Estimated by a model fitted to DFT

Compound, Theory, Remark, Work of separation per unit area [J m-2]
ScGe2 (010) on a Pt2Si (112) substrate, ML-predicted r²SCAN+rVV10, -, 2.73
Zr (0001) on a Rh2P (110) substrate, ML-predicted r²SCAN+rVV10, -, 4.33
Fm-3m PtIn2(110) on Pm-3m TiTc(100), ML-predicted r²SCAN+rVV10, -, 2.92
VB (001) on a NdGa2 (10-11) substrate, ML-predicted r²SCAN+rVV10, -, 3.55
ThGe (100) on a Tl2PtCl6 (100) substrate, ML-predicted r²SCAN+rVV10, this method failed a lab check: work of separation, 0.6
CoGa (110) on a HfTe3 (001) substrate, ML-predicted r²SCAN+rVV10, -, 1.55
TiB (210) on a cubic La (111) substrate, ML-predicted r²SCAN+rVV10, -, 2.7
P213 RuSi(110) on I-42d CuInSe2(110), ML-predicted r²SCAN+rVV10, -, 1.45
Cr (110) on a Ta (100) substrate, ML-predicted r²SCAN+rVV10, -, 3.78
P6/mmm LaZn5(10-10) on P63mc GaN(10-10), ML-predicted r²SCAN+rVV10, this method failed a lab check: work of separation, 2.57
Li (110) on a tetragonal GeO2 (110) substrate, ML-predicted r²SCAN+rVV10, this method failed a lab check: work of separation, 2.36
Ag2SiS3 (10-1) on a WSe2 (0001) substrate, ML-predicted r²SCAN+rVV10, -, 0.26